Estimates, from a fitted model

# ML-estimated lattice constant c [nm]
bismuth manganese selenide BiMnSe₃ (P6₃cm, #185) 1.593
AlOF (P4₁2₁2, #92) 0.792
Sn₂P₃Au (I4̄m2, #119) 1.382
rubidium cesium samarium selenide Rb₀.₉Cs₀.₁SmSe₂ (R3̄m, #166) 2.703
AlH₉C₃ (P4₂/n, #86) 0.586
intermetallic Au₀.₂₃Ru₀.₇₇ (P6₃/mmc, #194) 0.566
KSi₂Pb₂O₆F (P6₃/mmc, #194) 0.864
LaGeAl₃ (I4mm, #107) 1.216
niobium silicide Nb₃Si₂ (P4/mbm, #127) 0.4317
dysprosium palladium selenide DyPd₂Se₄ (I4₁/a, #88) 0.975
EuAl₆.₄Si₁.₆Cu₄ (I4/mmm, #139) 1.035
NaGaGeO₄ (R3̄, #148) 0.992
Hf₂H₄Si₃O₁₂ (R3̄c, #167) 1.217
P4/nmm SrCuMo0.28Se0.72O 1.763
SrYbFeCuO₅ (P4mm, #99) 0.782
Sr₂MnBrO₃ (P4/nmm, #129) 1.464
I4/mmm TlCu1.59Fe0.41Se2 1.397
I-42m FeLi2SiS4 0.904
R3 Ba3In4O9 1.900
P-3m1 Rb2Zn3SnAs4 1.365
sodium hafnium fluoride Na₂HfF₆ (P3̄1m, #162) 0.4890
zirconium nickel germanide Zr₆Ni₂₀Ge₁₃ (P6̄, #174) 0.4327
P4/mmm PrGa8Si2.2Au2.8 1.234
gold potassium rubidium antimonide Au₃K₁.₄₅Rb₁.₅₅Sb₂ (R3̄m, #166) 2.310